Estimated by a model fitted to DFT

ML-estimated HSE06 predicts that Br on O's site next to Hf on Al's site in θ-Al2O3 [C2/m] (remark: shallow levels aren't counted) has a (0/2−) CTL above the VBM of 6.42 eV.
ML-estimated HSE06 predicts that Ta on Zr's site next to interstitial Fe in monoclinic ZrO2 [P21/c] (remark: shallow levels aren't counted) has a (2+/+) CTL above the VBM of 3.41 eV.
ML-estimated HSE06 predicts that the B-O pair (B_Hf–O_Hf) in HfO₂ [Pca2₁, no. 29] (remark: shallow levels aren't counted) has a (7−/8−) CTL above the VBM of 5.96 eV.
surrogate HSE06 predicts that the P-Ta pair (P_Hf–Ta_Hf) in ordered Hf₀.₅Zr₀.₅O₂ [Pc, no. 7] (ordered arrangement of the alloy atoms) (remark: shallow levels aren't counted) has a (3−/4−) CTL above the VBM of 5.36 eV.
surrogate HSE06 predicts that the Ge-In pair (Ge_Ti–In_Ti) in anatase TiO₂ (remark: shallow levels aren't counted) has a (0/−) CTL above the VBM of 0.85 eV.